- intermetallic Ba₂Sr₂Mn₃ (R-3m, rhombohedral): ML-r2SCAN transport spin polarization 14 %
- PdCr₂S₄ (palladium chromium sulfide) (R-3, rhombohedral): ML-r2SCAN transport spin polarization 17 %
- Au2 Bi1 Hf3 Ir1 Mg5 (P2/c, monoclinic): ML-r2SCAN transport spin polarization 3 %
- intermetallic SrYCo₂₁Pd₁₇ (I-4m2, tetragonal): ML-r2SCAN transport spin polarization 67 %
- intermetallic BeZn₄Co₅Ni₆ (P2₁/m, monoclinic): ML-r2SCAN transport spin polarization 74 %
- Co1 Fe7 La16 Ni24 P32 (P-4m2, tetragonal): ML-r2SCAN transport spin polarization 14 %
- intermetallic Nb₂RuAu (I4/mmm, tetragonal): ML-r2SCAN transport spin polarization 2 %
- Mn₂BiSb (manganese bismuth antimonide) (P4mm, tetragonal): ML-r2SCAN transport spin polarization 24 %
- Rb₂GdF₆ (rubidium gadolinium fluoride) (P-62m, hexagonal): ML-r2SCAN transport spin polarization 13 %
- intermetallic MnPtAl (P6₃/mmc, hexagonal): ML-r2SCAN transport spin polarization 38 %
- HfCo4In (F-43m): ML-r2SCAN transport spin polarization 11 %
- intermetallic NdTiIr (P4/nmm, tetragonal): ML-r2SCAN (remark: 4f moments left out) transport spin polarization 7 %
- intermetallic TlAg₃Fe (P4mm, tetragonal): ML-r2SCAN transport spin polarization 53 %
- Fe₁₀SnGe (iron tin germanide) (P2/m, monoclinic): ML-r2SCAN transport spin polarization 71 %
- HfZr₂Fe₁₂B₆ (hafnium zirconium iron boride) (Cmmm, orthorhombic): ML-r2SCAN transport spin polarization 41 %
- As1 Fe2 Mo4 P1 (P2₁/m, monoclinic): ML-r2SCAN transport spin polarization 7 %
- intermetallic MnNiCr₂ (P4/mmm, tetragonal): ML-r2SCAN transport spin polarization 29 %
- intermetallic TiV₂Au (F-43m, cubic): ML-r2SCAN transport spin polarization -4 %
- N7 Ru1 V4 (P-1, triclinic): ML-r2SCAN transport spin polarization 11 %
- intermetallic Ga₂CuAgPt₁₄ (P4/mmm, tetragonal): ML-r2SCAN transport spin polarization 5 %
- Ir2Fe3Cu (P4/mmm): ML-r2SCAN transport spin polarization 41 %
- Ti2Ni9Pd (P4/mmm): ML-r2SCAN transport spin polarization 8 %
- intermetallic La₄Y₂Ni₃Rh₉ (Cm, monoclinic): ML-r2SCAN transport spin polarization 2 %
- Fe12 Ge3 Ni4 Si2 Ti7 (R3m, rhombohedral): ML-r2SCAN transport spin polarization 37 %
- Ir1 Mg2 Os3 Re3 Rh2 Zn1 (P1, triclinic): ML-r2SCAN transport spin polarization 7 %
- CePt₃Si (cerium platinum silicide) (P4mm, tetragonal): ML-r2SCAN transport spin polarization -25 %
- intermetallic Y₂MnAg (P4/mmm, tetragonal): ML-r2SCAN transport spin polarization 36 %
- intermetallic Y₄Co₃Sn (Pmm2, orthorhombic): ML-r2SCAN transport spin polarization 31 %
- VLaFeSi (vanadium lanthanum iron silicide) (F-43m, cubic): ML-r2SCAN transport spin polarization 5 %
- Mg2ScAl5Fe4Ir (I4/mmm): ML-r2SCAN transport spin polarization 41 %
- Ag3 Cr3 Nb3 Se17 V3 (P4mm, tetragonal): ML-r2SCAN transport spin polarization 1 %
- Ba6MgCr (Amm2): ML-r2SCAN transport spin polarization 4 %